Machine-learning estimates, not calculations

{"compound": "fluorite CeO2", "system": "nearest-neighbor pair of sodium replacing a cerium atom and beryllium at a cerium site", "method": "ML-predicted HSE06", "remark": "shallow levels aren't counted", "transition level above valence band (-1/-2) [eV]": 1.42}
{"compound": "rutile SnO2", "space_group": "P42/mnm", "system": "Ta substituting for Sn beside a Si atom occupying an O site", "method": "ML-predicted HSE06", "remark": "shallow levels aren't counted", "ε(+1/0) referenced to the valence band edge [eV]": 2.1}
{"compound": "monoclinic ZrO2", "system": "complex of B substituting for Zr and N on the O site", "method": "surrogate HSE06", "remark": "shallow levels aren't counted", "transition level above valence band (+2/-2) [eV]": 2.55}
{"compound": "diamond cubic Si", "space_group": "Fd-3m", "system": "single O atom replacing Si with one Cr atom in an interstitial position as its nearest neighbour", "method": "ML-predicted HSE06", "remark": "shallow levels aren't counted", "+1/0 thermodynamic level (from VBM) [eV]": 0.33}
{"compound": "rock-salt MgO", "system": "one H atom in an interstitial position immediately neighbouring the H interstitial", "method": "estimated HSE06", "remark": "shallow levels aren't counted", "thermodynamic 0/-2 level above the valence band [eV]": 5.98}
{"compound": "bulk 2H-WSe2", "system": "B-on-W substitution in the first coordination shell of one P atom in place of a host Se atom", "method": "estimated HSE06", "remark": "shallow levels aren't counted", "energy of the -2/-3 transition above the valence band top [eV]": 1.23}
{"compound": "α-quartz SiO2", "system": "P substituting for O paired with Zr occupying one Si site at nearest-neighbour distance", "method": "ML-estimated HSE06", "remark": "shallow levels aren't counted", "transition level above valence band (+1/0) [eV]": 3.22}
{"compound": "rutile TiO2", "system": "single Mg atom replacing Ti and a single Nb atom replacing Ti on neighbouring sites", "method": "ML-predicted HSE06", "remark": "shallow levels aren't counted", "-1/-2 ionization level above the VBM [eV]": 3.23}
{"compound": "θ-Al2O3", "system": "one S atom in place of a host O atom paired with one Mn atom in place of a host Al atom at nearest-neighbour distance", "method": "surrogate HSE06", "remark": "shallow levels aren't counted", "+1/0 level relative to the VBM [eV]": 1.96}
{"compound": "wurtzite AlN", "space_group": "P63mc", "system": "Mg-on-Al substitution and the O interstitial on neighbouring sites", "method": "ML-estimated HSE06", "remark": "shallow levels aren't counted", "ε(0/-1) above the valence band maximum [eV]": 1.26}
{"compound": "HfSiO4", "space_group": "I41/amd", "system": "Lu substituting for Hf beside Ag substituting for Si", "method": "estimated HSE06", "remark": "shallow levels aren't counted", "transition level above valence band (0/-1) [eV]": 0.99}
{"compound": "cubic Y2O3", "space_group": "Ia-3", "system": "complex of Si substituting for Y and W in place of one Y atom", "method": "ML-HSE06", "remark": "shallow levels aren't counted", "energy of the +2/+1 transition above the valence band top [eV]": 4.3}
{"compound": "beta-Si3N4", "system": "Sr_Si substitution paired with an O interstitial", "method": "ML-estimated HSE06", "remark": "shallow levels aren't counted", "ε(+2/+1) − E_V [eV]": 0.11}
{"compound": "3C-SiC", "space_group": "F-43m", "system": "substitutional B on the Si sublattice beside an Al_C substitution", "method": "ML-HSE06", "remark": "shallow levels aren't counted", "+1/0 ionization level above the VBM [eV]": 0.89}
{"compound": "cubic BN", "system": "Ca in place of one B atom paired with a Na_B substitution", "method": "estimated HSE06", "remark": "shallow levels aren't counted", "-1/-2 level, VBM-referenced [eV]": 2.54}
{"compound": "Hf0.5Zr0.5O2 in hafnia's polar orthorhombic form, with Hf and Zr in alternate (001) planes", "system": "complex of substitutional Be on the Hf sublattice and W on the Hf site", "method": "ML-HSE06", "remark": "shallow levels aren't counted", "ε(-5/-6) − E_V [eV]": 5.53}
{"compound": "beta-Ga2O3", "space_group": "C2/m", "system": "lutetium substituting for gallium beside beryllium replacing a gallium atom", "method": "ML-estimated HSE06", "remark": "shallow levels aren't counted", "0/-1 charge-state transition energy above the VBM [eV]": 1.23}
{"compound": "monoclinic HfO2", "space_group": "P21/c", "system": "nearest-neighbor pair of a Hf vacancy and Mn substituting for Hf", "method": "estimated HSE06", "remark": "shallow levels aren't counted", "transition level above valence band (0/-1) [eV]": 1.68}
{"compound": "zinc-blende ZnTe", "system": "substitutional Se on the Te site directly beside the Zn monovacancy", "method": "estimated HSE06", "remark": "shallow levels aren't counted", "-1/-2 charge-state transition energy above the VBM [eV]": 0.52}
{"compound": "bixbyite In2O3", "system": "C substituting for In paired with a H_i interstitial", "method": "ML-estimated HSE06", "remark": "shallow levels aren't counted", "transition level above valence band (+2/+1) [eV]": 2.5}
{"compound": "C", "space_group": "Fd-3m", "system": "nearest-neighbor pair of Mn in place of one C atom and substitutional Ge on the C sublattice", "method": "estimated HSE06", "remark": "shallow levels aren't counted", "transition level above valence band (+2/+1) [eV]": 0.83}
{"compound": "tetragonal SrTiO3", "system": "Be_Ti substitutional defect directly beside substitutional Mg on the Ti site", "method": "surrogate HSE06", "remark": "shallow levels aren't counted", "E(0/-2) − E_VBM [eV]": 0.93}
{"compound": "wurtzite GaN", "system": "one W atom in place of a host Ga atom with the Cu interstitial as its nearest neighbour", "method": "ML-predicted HSE06", "remark": "shallow levels aren't counted", "thermodynamic +3/+2 level above the valence band [eV]": 1.21}
{"compound": "crystalline InGaZnO4, with Ga and Zn ordered in rows", "system": "one Al atom in place of a host Ga atom paired with Y at a site normally held by Ga at nearest-neighbour distance", "method": "ML-estimated HSE06", "remark": "shallow levels aren't counted", "transition level above valence band (+1/0) [eV]": 0.11}